Predictions of a model fitted to DFT for known or invented materials (not calculations)

A substitutional Cu impurity at the Al site (CuAl) in tetragonal ordered AlSb0.5As0.5 in I-42d (growth conditions giving the lowest defect formation energy) was studied in ML-r²SCAN+rVV10 with HSE06 band edges (remark: further charges may be stable), where its formation energy (EF = Eg/2) equals 1.35 eV.
Within ML-r²SCAN+rVV10, cubic InAs (110)/tetragonal NiF2 (110) (remark: this method failed a lab check) is found to have an ideal work of separation (W_sep) of 0.82 J/m².
The (01-14) surface of LaCuI in P-3m1 was studied in ML-r²SCAN+rVV10, where its surface energy equals 0.44 J/m².
Within ML-DFT (r2SCAN), triclinic WCrV2Ac3S3O8(0 0 1) in P1 is found to have an IP of 3.49 eV.
Within ML-DFT (r2SCAN), monoclinic Th3ScP2O3N in C2/c is found to have a conduction-band effective mass of 0.62 m0.
an In0.3125Ga0.6875As0.125Sb0.875/In0.25Al0.4375Ga0.3125As heterostructure, pseudomorphic on GaAs(110) was studied in ML-HSE06 + spin-orbit coupling (remark: this method failed a lab check), where its valence band offset of In0.3125Ga0.6875As0.125Sb0.875 with respect to In0.25Al0.4375Ga0.3125As equals 1.33 eV.
Within ML-DFT (r2SCAN), cubic magnesium rhenium technetium hydride Mg6ReTcH14 in P4332 is found to have a shear modulus μ of 44.9 GPa.
Within an ML model of a dielectric-dependent hybrid + spin-orbit coupling, a β-In0.5Al0.5GaO3/β-Ga1.75In0.25O3 heterostructure, pseudomorphic on β-Al0.5Ga1.5O3(010) (remark: this method failed a lab check) is found to have a conduction band offset of β-In0.25Ga1.75O3 with respect to β-Al0.5In0.5GaO3 of -0.10 eV.
monoclinic lithium manganese chromium oxide Li2Mn2CrO6 in C2 was studied in ML-r²SCAN+U, where its heat of formation equals -2.19 eV atom⁻¹.
the Li3PO4 (010)/CuZn (110) interface was studied in ML-r²SCAN+rVV10 (remark: this method failed a lab check), where its separation work equals 0.48 J/m².
Within ML-HSE06 + spin-orbit coupling, a Ge0.71875Si0.28125/Ge heterostructure, pseudomorphic on Si0.75Ge0.25(001) (remark: this method failed a lab check) is found to have a valence band offset of Si0.28125Ge0.71875 with respect to Ge of -0.30 eV.
tetragonal Ca-Co-In compound Ca2CoIn8 in P4/mmm was studied in ML-DFT (r2SCAN), where its shear modulus μ equals 31.7 GPa.
Within ML-DFT (r2SCAN), TiSb2 on top of AlN (0001) is found to have an energy per unit interface area of 1.95 J/m².
orthorhombic RaP2O6 in Cmcm was studied in ML-hybrid DFT (HSE06), where its optical permittivity ε_opt equals 2.53.
wurtzite-stannite Cu2CdSiSe4 (010) with a body-centered cubic W (110) overlayer was studied in ML-r²SCAN+rVV10 with HSE06 band edges (remark: this method failed a lab check), where its Schottky barrier Φn equals 0.62 eV.
monoclinic As2Te3 (001)/SnSe (100) [Pnma] was studied in ML-r²SCAN+rVV10 (remark: this method failed a lab check), where its ideal work of separation (W_sep) equals 0.33 J/m².